Output of a DFT surrogate (not calculations)

At the ML-r²SCAN+rVV10 level, Sb(0001) deposited on matlockite-structured LaOBr(001) (remark: this method failed a lab check) shows a work of interfacial separation per unit area of 0.21 J/m2.